C16H17BrClNO2 (space group P-1, triclinic) was studied in ML-r2SCAN+rVV10, where its average electron effective mass equals 7.7 m₀.

Within ML-r2SCAN+rVV10, Rb2KAsI6 (space group Fm-3m, cubic) is found to have an average electron effective mass of 0.43 m₀.

Within ML-r2SCAN+rVV10, Ge6As2P2Se3S3 (space group P-1) is found to have an average electron effective mass of 0.53 m₀.

Ba9Co3Ir2Ru4N27 (space group P21) was studied in ML-r2SCAN+U, where its average electron effective mass equals 4.5 m₀.

Within ML-r²SCAN, Cd12Al14O33 (space group I-4, tetragonal) is found to have an average electron effective mass of 0.39 m₀.

C2H8N8O6Sr (space group C2/c, monoclinic) was studied in ML-r2SCAN+rVV10, where its average electron effective mass equals 14.3 m₀.

Within ML-r²SCAN, Cs3Rb3GaSi8Ge (space group Pmmn, orthorhombic) is found to have an average electron effective mass of 0.76 m₀.

Within ML-r2SCAN+rVV10, Ra2MgCdTe2Se2 (space group P-1) is found to have an average electron effective mass of 0.29 m₀.

SrLaAlTiO6 (space group R3, rhombohedral) was studied in ML-r²SCAN, where its average electron effective mass equals 2.38 m₀.

Within ML-r2SCAN+rVV10, MgSi2Se5 (space group P2/m, monoclinic) is found to have an average electron effective mass of 0.49 m₀.

InCl5 (space group P2/m, monoclinic) was studied in ML-r2SCAN+rVV10, where its average electron effective mass equals 1.35 m₀.

HfNb2O7 (space group Pa-3, cubic) was studied in ML-r²SCAN, where its average electron effective mass equals 1.03 m₀.

Within ML-r²SCAN, NdTmSe3 (space group P21/m, monoclinic) is found to have an average electron effective mass of 0.43 m₀.

Ge2WF8 (space group P-1, triclinic) was studied in ML-r2SCAN+U, where its average electron effective mass equals 18.0 m₀.

Within ML-r2SCAN+rVV10, Na3Li3Bi2 (space group P4/mmm, tetragonal) is found to have an average electron effective mass of 0.115 m₀.

CdSn3S4 (space group Pm, monoclinic) was studied in ML-r2SCAN+rVV10, where its average electron effective mass equals 0.33 m₀.